Fe3Si (110)/Ge (111) junction by ML-r2SCAN+rVV10 (remark: this method failed a lab check) -> separation work 2.62 J/m²
ZrC (100)–ML GeSe interface by ML-r2SCAN+rVV10 with HSE06 band edges (remark: this method failed a lab check) -> Schottky barrier height for electrons 1.08 eV
ZnSmCsTe3 (space group P-1) by ML-QSGW (remark: 4f levels left out) -> predicted band gap Eg 2.99 eV
melt-quenched amorphous Ta0.53Hf0.35Al0.12O2.205 by ML-r2SCAN+rVV10 (remark: a learned potential made the glass) -> energy of formation from the elements -3.27 eV per atom
Ba2InGa3Ge4 (space group P-4m2), neutral Ga vacancy, Ga-rich by ML-DFT (r2SCAN) -> formation energy 0.37 eV
Nb2CSe (space group P63/mmc), (10-11)-oriented surface by ML-r2SCAN+rVV10 -> work function Φ 3.83 eV
Re2Sr4O11 (space group R-3) by ML-r2SCAN+U+rVV10 -> compression modulus 95 GPa
a-SiO2/a-HfO2 interface with Ti–Sm oxide interlayer (cation ratio 75:25) by ML-DFT (r2SCAN) (remark: a learned potential made the glass; this method failed a lab check; the HfO2 is largely crystalline) -> threshold voltage shift ΔVth -0.159 V
V3GaCd2Ag2O12 (space group Cc), (010)-oriented surface by ML-DFT (r2SCAN) -> ionization potential 6.50 eV
GeS (100) grown on LaYO3 (100) by ML-r2SCAN+rVV10 with HSE06 band edges -> hole barrier from GeS into LaYO3 2.56 eV
Ba2IrAgC (space group P4/mmm) by ML-DFT (r2SCAN) -> compression modulus 59 GPa
SnSr2O4 (space group Pbam) by ML-G0W0 with spin-orbit coupling -> predicted band gap Eg 4.66 eV
GaCoGe2 (space group P42/mnm) by ML-DFT (r2SCAN) -> predicted band gap Eg 0.00 eV
ZnTe (110) grown on CuInSe2 (101) by ML-r2SCAN+rVV10 with HSE06 band edges -> hole barrier from ZnTe into CuInSe2 0.05 eV
Cu2ZnSiS4 (space group Pmn21), interstitial H, in the growth that favours it most by ML-r2SCAN with HSE06 band edges (remark: further charges may be stable) -> formation energy with the Fermi level at midgap 1.97 eV
melt-quenched amorphous Sc0.49La0.29Si0.22O1.61 by ML-DFT (r2SCAN) (remark: a learned potential made the glass) -> predicted bandgap energy with band tails included 4.24 eV
melt-quenched amorphous Te0.64La0.23Ti0.13O1.885 by ML-DFT (r2SCAN) (remark: a learned potential made the glass) -> static dielectric constant 19.9
Bi3DyO6 (space group R-3), (01-15)-oriented surface by ML-DFT (r2SCAN) (remark: 4f levels left out) -> ionization potential 4.76 eV
Lu3MgC (space group Cmcm) by ML-r2SCAN, quasi-harmonic to first order -> average linear CTE at room temperature (r2SCAN) 9.8 10⁻⁶/K
Ag6BaF12 (space group R-3m) by ML-DFT (r2SCAN) -> compression modulus 69 GPa
Co2Ti3Si5 (space group Pmma) by ML-DFT (r2SCAN) -> E_f -0.64 eV per atom
murdochite-type MnMg6O8, N(O) by ML-hybrid DFT (HSE06) (remark: further charges may be stable) -> (0/−1) charge transition level above the VBM 2.36 eV
SnCuZr7Ge4 (space group Cm) by ML-DFT (r2SCAN) -> electrical resistivity at 300 K 75 μΩ-cm
CsAg2TaO4 (space group Imm2) by ML-DFT (r2SCAN) -> conduction-band effective mass 0.66 m0